At the ML model of a dielectric-dependent hybrid with spin–orbit coupling level, β-Al1.5In0.5O3/β-AlIn0.5Ga0.5O3 on β-Ga2O3(−201) (remark: this method failed a lab check) shows a CBM of β-AlIn₀.₅Ga₀.₅O₃ relative to β-Al₁.₅In₀.₅O₃ of -0.71 eV. At the ML-r²SCAN level, amorphous Mg50Al39Ti11 oxide (remark: a learned potential made the glass) shows an estimated band gap E_g including band-tail states of 3.44 eV. According to ML-r2SCAN+rVV10 with HSE06 band edges, the Be(0001)/rutile-structured TiO₂(110) interface has an electron Schottky barrier of 0.38 eV. According to ML-r²SCAN, a TiC contact to F-terminated diamond(001) has an interfacial energy σ of -2.63 J/m^2. According to ML-r²SCAN, largely disordered Mo3Cu on amorphous Al2O3 with 2 O/nm² between them (remark: a learned potential made the glass) has a work of separation with slabs frozen at the interface geometry of 2.13 J/m^2. According to ML-r²SCAN, Al₃Pb₂O₆(001) surface (C2/c, #15) has a vacuum work function of 4.21 eV. At the ML-r2SCAN+rVV10 level, glassy 41.5Al₂O₃·28Sc₂O₃·30.5ZrO₂ (remark: a learned potential made the glass) shows an E_form of -3.50 eV per atom. According to ML-HSE06, In_O in V₂Ba₃O₈ (R-3m, #166) (remark: further charges may be stable) has an acceptor ionization energy (0/-) of 4.11 eV. According to ML-r2SCAN with hybrid band edges, an a-Ta₂Ti₂O₉/Si₃Ge gate stack (remark: a learned potential made the glass; this method failed a lab check) has a CBM of Ta₂Ti₂O₉ relative to Si₃Ge of 0.53 eV. According to ML-HSE06 with spin–orbit coupling, the In₀.₀₆₂₅Al₀.₇₅Ga₀.₁₈₇₅As₀.₇₅P₀.₂₅/Al₀.₃₁₂₅In₀.₆₈₇₅As heterojunction, (001) orientation, at the in-plane lattice constant of Al₀.₃₁₂₅Ga₀.₆₈₇₅As (remark: this method failed a lab check) has a VBM of In₀.₀₆₂₅Al₀.₇₅Ga₀.₁₈₇₅As₀.₇₅P₀.₂₅ relative to In₀.₆₈₇₅Al₀.₃₁₂₅As of -0.57 eV. At the ML-r2SCAN+rVV10 with HSE06 band edges level, interstitial Au in Au2O(TeO3)2 (Pba2) (remark: further charges may be stable) shows a transition level ε(+/0) measured from the VBM of 2.22 eV. At the ML-r2SCAN+rVV10 level, Ba3BN2I3 (R32) shows a hole effective mass of 6.7 m0. According to ML-r²SCAN, RuIrO4 (I41md) has a Drude plasma frequency of 2.34 eV. At the ML-r2SCAN+D3 level, glassy Ge₁₀Si₅Te₆₇Se₁₈ (remark: a learned potential made the glass) shows an estimated electronic band gap ignoring tail states of 1.07 eV. At the ML-r²SCAN level, Al₂CdTe₄(101) surface (I-4, #82) shows a surface energy per unit area of 0.43 J/m^2. At the ML-r2SCAN+rVV10 level, ScNaCs₂Br₆ (Fm-3m, #225) shows a hole effective mass of 1.75 m0. At the ML-r²SCAN level, K₃CrC₆N₆ (P2₁/c, #14) shows an electron effective mass of 8.5 m0. At the ML-r2SCAN+rVV10 with HSE06 band edges level, the monolayer SnSe₂/Mg(0001) interface (remark: this method failed a lab check) shows an electron Schottky barrier of 0.09 eV. At the ML-HSE06 level, Pu2B2O7 (P-1) shows an estimated VBM–CBM gap of 2.86 eV. At the ML-r2SCAN with HSE06 band edges level, a CuGa₂ contact to 4H-SiC(000-1) (remark: this method failed a lab check) shows an electron Schottky barrier of 2.20 eV. According to ML-r²SCAN, largely disordered Sr₃Ag in contact with a-HfSiO₄, interfacial oxygen 4.5 nm⁻² (remark: a learned potential made the glass) has a work of separation with slabs frozen at the interface geometry of 2.45 J/m^2. According to ML-r2SCAN with HSE06's shift, glassy Ge₀.₅₂Li₀.₄₁Zr₀.₀₇O₀.₃₆₆N₀.₆₇₉ (remark: a learned potential made the glass; this method failed a lab check) has an estimated band gap energy by the Tauc method of 3.53 eV. At the ML-r2SCAN+rVV10 with HSE06 band edges level, the monoclinic NbAs₂(001)/cubic K₂Se(111) interface (remark: this method failed a lab check) shows an electron Schottky barrier of 0.55 eV. According to ML-r2SCAN+rVV10, PbIF (P4/nmm) has a hole effective mass of 0.89 m0. At the ML-r²SCAN level, In₃Sr₇O₂ (I4/mmm, #139) shows an estimated VBM–CBM gap of 0.00 eV. According to ML-r²SCAN, Sn₄Zn₅(11-21) surface (P6₃/mcm, #193) has a surface energy per unit area of 0.46 J/m^2. According to ML-r²SCAN, Na₆Ca₄O₂₆S₆ (P1, #1) (remark: without LO-TO splitting) has a highest Γ-point phonon frequency of 1236 cm^-1. According to ML-r2SCAN+rVV10, glassy Ga₁₂Se₇₇S₁₁ (remark: a learned potential made the glass) has a modulus of elasticity of 15.2 GPa. According to ML-r²SCAN, SrBa₂As₄(100) surface (Fdd2, #43) has a fluorine adsorption energy calculated with the r²SCAN functional of -1.89 eV. According to ML-r2SCAN+rVV10, Ga₂ZnP₂S (Cmc2₁, #36) (at T = 300 K) has an isotopically pure κ_ph of 35 W m⁻¹ K⁻¹. According to ML-r2SCAN+rVV10, HfNa₂K₂Te₄ (Cmmm, #65) has a bulk modulus B_0 of 17.0 GPa. According to ML-r2SCAN+rVV10, glassy Ga₁₃Sb₅₆Te₁₈Se₁₃ (remark: a learned potential made the glass) has a modulus of elasticity of 30.2 GPa.